Estimated by a model fitted to DFT

When a C–Ca defect pair (C(O)–Ca(Zn)) in B4 ZnO is calculated with surrogate HSE06 (remark: shallow levels aren't counted), the charge-state transition level (+2/+4) referenced to the VBM is 0.51 eV.
We ran estimated HSE06 on a P–Cu defect pair (P(N)–Cu(i)) in wurtzite GaN (remark: shallow levels aren't counted) and found that its charge-state transition level (+1/+2) referenced to the VBM is 0.66 eV.
When I migration by the vacancy mechanism in SiC (space group P63mc) (4H, on Si's site, paired with a vacancy of Si, charge +1) is calculated with estimated HSE06, the migration barrier is 5.75 eV.
When a F–Li defect pair (F(i)–Li(i)) in monoclinic HfO2 (space group P21/c, monoclinic) is calculated with ML-predicted HSE06, the binding energy of the complex for F(i) (q = -1) + Li(i) (q = +1) -> (F(i)–Li(i)) (q = 0) (> 0 is attractive) is 0.67 eV.
When a K–Li defect pair (K(i)–Li(i)) in quartz (SiO2) (space group P3221, trigonal) is calculated with surrogate HSE06, the binding energy of the complex for Fermi level at the valence band maximum (> 0 is attractive) is -1.02 eV.
When a Sn–Ti defect pair (Sn(B)–Ti(B)) in h-BN is calculated with ML-predicted HSE06, the binding energy of the complex for Sn(B) (q = -1) + Ti(B) (q = 0) -> (Sn(B)–Ti(B)) (q = -1) (> 0 is attractive) is 1 eV.
We ran estimated HSE06 on C on O's site next to interstitial N in α-Al2O3 (space group R-3c) (remark: shallow levels aren't counted) and found that its charge-state transition level (+3/+5) referenced to the VBM is 1.05 eV.
When vacancy-mediated Pd diffusion on the Si sublattice in Si (space group Fd-3m, cubic) (diamond-cubic, neutral) is calculated with surrogate r2SCAN, the migration barrier is 1.22 eV.
When vacancy-mediated In diffusion on the Si sublattice in nickel silicide NiSi (space group Pnma, orthorhombic) (orthorhombic) is calculated with ML-predicted r2SCAN, the migration barrier is 1.84 eV.
When a K–N defect pair (K(Zr)–N(i)) in ordered Hf0.5Zr0.5O2 (space group Pc, monoclinic) (an ordered alloy) is calculated with ML-predicted HSE06, the binding energy of the complex for neutral defects (> 0 is attractive) is 3.55 eV.
When N(i) diffusion in lanthanum aluminum oxide LaAlO3 (space group R-3c, rhombohedral) (rhombohedral, -1 charge state) is calculated with ML-predicted r2SCAN, the migration barrier is 1.36 eV.
When a Ni–Y defect pair (Ni(Mg)–Y(Mg)) in magnesium oxide MgO (space group Fm-3m, cubic) is calculated with ML-estimated HSE06, the binding energy of the complex for Ni(Mg) (q = 0) + Y(Mg) (q = +1) -> (Ni(Mg)–Y(Mg)) (q = +1) (> 0 is attractive) is 0.04 eV.
We ran ML-HSE06 on In on Zr's site next to Y on Zr's site in monoclinic ZrO2 (space group P21/c) (remark: shallow levels aren't counted) and found that its charge-state transition level (-2/0) referenced to the VBM is 1.17 eV.
When Ge(i) diffusion in beryllium oxide BeO (space group P63mc, hexagonal) (wurtzite, -2 charge state) is calculated with surrogate HSE06, the migration barrier is 1.27 eV.
When a Cu–Co defect pair (Cu(Ga)–Co(i)) in zinc-blende GaAs (space group F-43m, cubic) is calculated with ML-HSE06, the binding energy of the complex for Cu(Ga) (q = -1) + Co(i) (q = +1) -> (Cu(Ga)–Co(i)) (q = 0) (> 0 is attractive) is 0.63 eV.
When Sn on Si's site next to interstitial H in β-Si3N4 (space group P63/m) is calculated with estimated HSE06, the binding energy of the complex for Sn(Si) (q = -2) + H(i) (q = -1) -> (Sn(Si)–H(i)) (q = -3) (> 0 is attractive) is -0.71 eV.
When Y on In's site next to Zn on Ga's site in InGaZnO4 (space group P2/m) (an ordered alloy) is calculated with ML-estimated HSE06 (remark: shallow levels aren't counted), the charge-state transition level (0/+1) referenced to the VBM is 0.11 eV.
We ran ML-r2SCAN on P(i) diffusion in lanthanum oxide La2O3 (space group P-3m1, trigonal) (hexagonal, +1 charge state) and found that its migration barrier is 1.33 eV.
When a Be–H defect pair (Be(Ti)–H(i)) in tetragonal SrTiO3 is calculated with estimated HSE06 (remark: shallow levels aren't counted), the charge-state transition level (-1/+1) referenced to the VBM is 0.84 eV.
We ran ML-estimated HSE06 on a Se–O defect pair (Se(Si)–O(i)) in zinc-blende Si0.5Ge0.5 (an ordered alloy) (remark: shallow levels aren't counted) and found that its charge-state transition level (0/+1) referenced to the VBM is 0.66 eV.
When a F–O defect pair (F(S)–O(i)) in 2H-MoS2 (space group P63/mmc, hexagonal) is calculated with ML-predicted HSE06, the binding energy of the complex for neutral defects (> 0 is attractive) is 0.51 eV.
When an Al–Si defect pair (Al(In)–Si(In)) in CuAu-type In0.5Ga0.5As (an ordered alloy) is calculated with estimated HSE06, the binding energy of the complex for Al(In) (q = 0) + Si(In) (q = +1) -> (Al(In)–Si(In)) (q = +1) (> 0 is attractive) is -0.08 eV.
When a Ti–W defect pair (Ti(Zr)–W(Zr)) in ZrSiO4 (space group I41/amd, tetragonal) is calculated with estimated HSE06, the binding energy of the complex for Ti(Zr) (q = 0) + W(Zr) (q = +2) -> (Ti(Zr)–W(Zr)) (q = +2) (> 0 is attractive) is 0.04 eV.
We ran ML-r2SCAN on Sb(i) diffusion in aluminum nitride AlN (space group P63mc, hexagonal) (wurtzite, +3 charge state) and found that its migration barrier is 1.99 eV.
We ran ML-estimated HSE06 on a C–Ga defect pair (C(Ga)–Ga(O)) in monoclinic Ga2O3 and found that its binding energy of the complex for C(Ga) (q = +1) + Ga(O) (q = +1) -> (C(Ga)–Ga(O)) (q = +2) (> 0 is attractive) is 2.31 eV.
When a Nb–F defect pair (Nb(Ca)–F(i)) in calcium fluoride CaF2 (space group Fm-3m, cubic) is calculated with surrogate HSE06, the binding energy of the complex for Nb(Ca) (q = +3) + F(i) (q = -1) -> (Nb(Ca)–F(i)) (q = +2) (> 0 is attractive) is 1.94 eV.